Surrogate-model predictions

ML-estimated HSE06 predicts that the Ca_Al-V_Al pair in θ-Al2O3 (remark: shallow levels aren't counted) has a transition level for -1/-2 relative to the VBM of 1.82 eV.
surrogate HSE06 predicts that As on N's site next to Mn on Al's site in wurtzite AlN has a binding energy (positive if they attract) (between neutral defects) of 1.03 eV.